ML estimates for possibly hypothetical materials (not simulated directly):

formula; symmetry; system; method; remark; result
TiIr₄Al₅; P4/mmm, no. 123; (111)-oriented surface; ML-r2SCAN; -; E_surf 2.18 J m⁻²
SrAs₂O₆; C2/c, no. 15; -; ML-r²SCANh; without LO-TO splitting; highest phonon wavenumber at q = 0 (without LO–TO splitting) 954 cm⁻¹
a-Ga₀.₀₈Ge₀.₁₅Te₀.₇₇; -; -; ML-HSE06; a learned potential made the glass; estimated band gap Eg excluding band-tail states 1.25 eV
amorphous Si43Al35B13N9 oxynitride with 50% N; -; -; ML-r²SCAN+rVV10; a learned potential made the glass; mass per unit volume 2.96 g/cm3
Zn₃ScGaO₆; R3m, no. 160; -; ML-HSE06; -; estimated energy gap 3.43 eV
NbCr₂Se₄N₂; R3m, no. 160; -; ML-r²SCAN+rVV10; -; estimated energy gap 0.00 eV
Ca₅In₂P₈Se; Pca2₁, no. 29; (120)-oriented surface; ML-r2SCAN; -; E_surf 0.70 J m⁻²
Al3GeAs2; I-4m2; (103) surface; ML-PBEsol; -; E_surf 0.83 J m⁻²
Pt₃Sn (111)/baddeleyite-type HfO₂ (111) interface; -; -; ML-r²SCAN+rVV10 with HSE06 band edges; -; Schottky barrier height for electrons 2.32 eV
PtGe₂ in contact with AlSb (110); -; -; ML-r2SCAN; -; interfacial energy σ 0.33 J m⁻²
monolayer Bi2Te3 on Pd(111); -; -; ML-r²SCAN+rVV10; -; unrelaxed separation energy per unit area 1.86 J m⁻²
Ru-doped Al at 850 K; -; -; ML-r2SCAN; -; Gibbs free energy of grain boundary segregation -0.47 eV
Hf₂TiIr₂Pd₃; Amm2, no. 38; (010)-oriented surface; ML-r2SCAN; -; vacuum work function 4.42 eV
MnSnS₃; Pnma, no. 62; S vacancy defect; ML-DD-RSH-CAM; further charges may be stable; (+/0) level relative to the valence band maximum 0.53 eV
a-SiBAlOxNy (Si:B:Al = 58:24:18, O:N = 80:20); -; -; ML-r²SCAN+rVV10; a learned potential made the glass; mass per unit volume 2.37 g/cm3
Cs₄Ge₂Te₃Se₃; C2/m, no. 12; -; ML-r²SCAN+rVV10; -; modulus of rigidity 5.4 GPa
BaₓSr₁₋ₓHfO₃ (x = 0.5)/SrHfO₃ heterostructure (substrate: LaLuO₃(001)); -; -; an ML model of a dielectric-dependent hybrid + SOC; this method failed a lab check; barrier height for holes going from the first layer to the second layer 0.04 eV
Nb₃CRh; Fddd, no. 70; (013)-oriented surface; ML-r2SCAN; -; vacuum work function 4.11 eV
Hf3Co2Pd3; P-62m; -; ML-r2SCAN; -; E_form -0.52 eV per atom
Mg₂NiP₂W₄O₁₉; P1̄, no. 2; -; ML-r²SCAN+U; -; average electron effective mass 5.4 m₀
Ba3Mo3O8; C2/m; (001) surface; ML-r2SCAN; -; E_surf 0.95 J m⁻²
LaAlₓSc₁₋ₓO₃ (x = 0.25)/PbZrₓTi₁₋ₓO₃ (x = 0.5) heterostructure (substrate: Sr₀.₅Pb₀.₅Zr₀.₇₅Ge₀.₂₅O₃(001)); -; -; an ML model of a dielectric-dependent hybrid + SOC; this method failed a lab check; barrier height for holes going from the first layer to the second layer -0.91 eV
BiCdBr; P2₁/m, no. 11; -; ML-r²SCAN+rVV10; -; E_form -0.46 eV per atom
a-SiLaOxNy (Si:La = 88:12, O:N = 81:19); -; -; ML-r2SCAN; a learned potential made the glass; formation energy E_f -2.59 eV per atom